bismuth indium tantalum selenide (Bi₂InTaSe₇) [Imma] / ML-r²SCAN / VB1–VB2 splitting: 0.044 eV
ScGeNbO₆ [Pbcn] / ML-r²SCAN / VB1–VB2 splitting: 0.001 eV
AlB11C3N10 [Aem2] / ML-r²SCAN / VB1–VB2 splitting: 0.339 eV
C₁₄H₇AgO₈ [P-1] / ML-r2SCAN+rVV10 / VB1–VB2 splitting: 0.088 eV
Ce₂CdC₄N₈ [P2/c] / ML-r²SCAN / VB1–VB2 splitting: 0.001 eV
copper magnesium tin telluride (Cu₂MgSnTe₄) [R3] / ML-r²SCAN / VB1–VB2 splitting: 0.000 eV
B₆Br₈AgN₃O₂ [P2₁] / ML-r2SCAN+rVV10 / VB1–VB2 splitting: 0.008 eV
ordered Sr₀.₅Ca₁.₅Mg₂P₂O [P222] / ML-r²SCAN / VB1–VB2 splitting: 0.004 eV
barium actinium gallium sulfide (BaAcGaS₄) [P2₁/m] / ML-r2SCAN+rVV10 / VB1–VB2 splitting: 0.306 eV
C6H20S3O8Ta [P21] / ML-r2SCAN+rVV10 / VB1–VB2 splitting: 0.002 eV
francium potassium chloride (Fr₃KCl₄) [Cmmm] / ML-r2SCAN+rVV10 / VB1–VB2 splitting: 0.000 eV
Ge₄H₅ErN₂O₇S [P2₁/c] / ML-r2SCAN+rVV10 / VB1–VB2 splitting: 0.001 eV
Na3BiHg2O6 [C2/m] / ML-r²SCAN / VB1–VB2 splitting: 0.031 eV
silver lithium gold oxide (AgLi₄AuO₄) [C2/m] / ML-r²SCAN / VB1–VB2 splitting: 0.492 eV
barium strontium vanadium oxide (Ba₃Sr₂V₃O₁₃) [P-3] / ML-r²SCAN / VB1–VB2 splitting: 0.000 eV
Cs₆YAl₉Ag₆F₄₂ [C2/m] / ML-r²SCAN / VB1–VB2 splitting: 0.001 eV